Surrogate-model predictions

| compound | symmetry | system | functional | remark | result |
|---|---|---|---|---|---|
| hexagonal gallium(III) nitride | - | O–Hf defect pair (O_N–Hf_Ga) | surrogate DFT-HSE06 | shallow levels aren't counted | transition level above valence band (+2/0) 3.06 eV |
| zinc-blende cadmium telluride | - | Ni–La defect pair (Ni_i–La_Cd) | surrogate DFT-HSE06 | shallow levels aren't counted | transition level above valence band (+3/+2) 0.09 eV |
| cubic calcium fluoride | Fm-3m, no. 225 | Na–S defect pair (Na_i–S_F) | ML-predicted DFT-HSE06 | shallow levels aren't counted | transition level above valence band (+5/+4) 0.45 eV |
| rhombohedral LaAlO3 | R-3c | Ba on Al's site next to Cd on La's site | estimated DFT-HSE06 | shallow levels aren't counted | transition level above valence band (+1/0) 0.51 eV |
| 2H-aluminum nitride | - | Zr–Re defect pair (Zr_Al–Re_Al) | ML-DFT-HSE06 | shallow levels aren't counted | transition level above valence band (0/-1) 4.62 eV |
| zinc-blende gallium(III) phosphide | - | Zr–Si defect pair (Zr_Ga–Si_Ga) | estimated DFT-HSE06 | shallow levels aren't counted | transition level above valence band (+2/+1) 1.46 eV |
| monoclinic zirconium oxide | P21/c, no. 14 | vanadium in an interstitial position neighboring a Si-for-Zr substitution | estimated DFT-HSE06 | shallow levels aren't counted | transition level above valence band (+1/0) 3.99 eV |
| monoclinic ordered Hf0.5Zr0.5O2 | Pc, no. 7 | Ti–Be defect pair (Ti_Hf–Be_Hf), an ordered alloy | ML-DFT-HSE06 | shallow levels aren't counted | transition level above valence band (+2/+1) 0.5 eV |
| cubic carbon | Fd-3m, no. 227 | Cr–N defect pair (Cr_i–N_C) | estimated DFT-HSE06 | shallow levels aren't counted | transition level above valence band (+2/+1) 0.72 eV |
| zinc-blende indium(III) phosphide | - | Na–As defect pair (Na_i–As_In) | estimated DFT-HSE06 | shallow levels aren't counted | transition level above valence band (+3/+2) 0.2 eV |
| 3C-SiC | F-43m | Al on C's site next to Al on Si's site | estimated DFT-HSE06 | shallow levels aren't counted | transition level above valence band (+1/0) 0.88 eV |
| zinc-blende ZnTe | - | Ta–Hf defect pair (Ta_Zn–Hf_Zn) | ML-estimated DFT-HSE06 | shallow levels aren't counted | transition level above valence band (+1/0) 1.67 eV |
| wurtzite zinc(II) oxide | P63mc, no. 186 | F–Li defect pair (F_i–Li_Zn) | ML-estimated DFT-HSE06 | shallow levels aren't counted | transition level above valence band (-1/-2) 1.53 eV |
| alpha-aluminium oxide | R-3c, no. 167 | Sn–Ge defect pair (Sn_Al–Ge_Al) | ML-predicted DFT-HSE06 | shallow levels aren't counted | transition level above valence band (-2/-4) 7.93 eV |
| alpha-stannous oxide | P4/nmm, no. 129 | P–Ga defect pair (P_Sn–Ga_Sn) | surrogate DFT-HSE06 | shallow levels aren't counted | transition level above valence band (+1/0) 0.09 eV |
| diamond cubic Si | Fd-3m | interstitial Na next to interstitial Si | ML-estimated DFT-HSE06 | shallow levels aren't counted | transition level above valence band (0/-1) 0.93 eV |
| bixbyite yttrium(III) oxide | - | Y–P defect pair (Y_O–P_O) | surrogate DFT-HSE06 | shallow levels aren't counted | transition level above valence band (0/-1) 4.42 eV |
| h-BN | P63/mmc | Zr on B's site next to interstitial H | ML-estimated DFT-HSE06 | shallow levels aren't counted | transition level above valence band (0/-1) 5.34 eV |
| monoclinic gallia | - | Li–vacancy defect pair (Li_i–V_Ga) | ML-estimated DFT-HSE06 | shallow levels aren't counted | transition level above valence band (+1/0) 1.19 eV |
| alpha-quartz silicon dioxide | P3221, no. 154 | Ga–Be defect pair (Ga_Si–Be_Si) | surrogate DFT-HSE06 | shallow levels aren't counted | transition level above valence band (-2/-3) 4.79 eV |
| monoclinic hafnium dioxide | P21/c, no. 14 | O–Lu defect pair (O_i–Lu_Hf) | estimated DFT-HSE06 | shallow levels aren't counted | transition level above valence band (-1/-3) 2.7 eV |
| zinc-blende gallium(III) arsenide | F-43m, no. 216 | Ga–Cr defect pair (Ga_i–Cr_i) | ML-predicted DFT-HSE06 | shallow levels aren't counted | transition level above valence band (+3/+2) 0.24 eV |
| rock-salt magnesia | - | O–Li defect pair (O_i–Li_Mg) | ML-predicted DFT-HSE06 | shallow levels aren't counted | transition level above valence band (-1/-3) 5.09 eV |
| bixbyite indium sesquioxide | Ia-3, no. 206 | Ti–N defect pair (Ti_In–N_O) | ML-predicted DFT-HSE06 | shallow levels aren't counted | transition level above valence band (+4/+3) 0.88 eV |